Rough figures, taken from calculations and perturbed at random.

Within approximate hybrid DFT (HSE06), the pairing energy for neutral defects (positive if bound) for a tungsten dopant on a hafnium site next to a strontium dopant on a hafnium site (W_Hf–Sr_Hf) in HfO4Zr (Pc, an ordered alloy) comes to about 4.90 eV.
Density functional theory with approximate hybrid DFT (HSE06) puts the pairing energy for neutral defects (positive if bound) for a nitrogen dopant on an oxygen site next to a gallium dopant on an indium site (N_O–Ga_In) in bixbyite In2O3 at -0.22 eV.
The value we adopt for the approximate hybrid DFT (HSE06) pairing energy for neutral defects (positive if bound) of an oxygen dopant on an arsenic site next to a gallium-on-arsenic antisite (O_As–Ga_As) in AsGa is about 1.0 eV.
The approximate hybrid DFT (HSE06) data give the pairing energy for neutral defects (positive if bound) for a phosphorus dopant on a silicon site next to a boron dopant on a silicon site (P_Si–B_Si) in β-N4Si3 as about 4.90 eV.
The predicted pairing energy for neutral defects (positive if bound) for a tin dopant on a silicon site next to an arsenic dopant on a silicon site (Sn_Si–As_Si) in low quartz (O2Si), using approximate hybrid DFT (HSE06), is 0.49 eV.
The approximate hybrid DFT (HSE06) result for the pairing energy for neutral defects (positive if bound) of a substitutional tin dopant next to a substitutional gold dopant (Sn_Si–Au_Si) in Si is 0.30 eV.
For a system consisting of the aluminum vacancy next to a nitrogen dopant on an oxygen site (V_Al–N_O) in rhombohedral AlLaO3 (R-3c), the approximate hybrid DFT (HSE06) pairing energy for neutral defects (positive if bound) is about 4.2 eV.
Checked the approximate hybrid DFT (HSE06) pairing energy for neutral defects (positive if bound) for Hf on In's site next to a vacancy of O in InGaZnO4 (P2/m, an ordered alloy) and got -0.50 eV.
We consider fluorine at an interstitial site next to a substitutional antimony dopant (F_i–Sb_Ge) in Ge, for which the approximate hybrid DFT (HSE06) pairing energy for neutral defects (positive if bound) is 1.2 eV.
Evaluating the pairing energy for neutral defects (positive if bound) for oxygen at an interstitial site next to a substitutional phosphorus dopant (O_i–P_Si) in Si with approximate hybrid DFT (HSE06) gives about 0.13 eV.
For the pairing energy for neutral defects (positive if bound) of copper at an interstitial site next to a calcium dopant on an aluminum site (Cu_i–Ca_Al) in α-Al2O3 (R-3c), approximate hybrid DFT (HSE06) yields about 7.1 eV.
